{"compound": "Mo(110)/InSe monolayer", "method": "ML-r2SCAN+rVV10 with HSE06 band edges", "remark": "this method failed a lab check", "electron barrier [eV]": 1.0}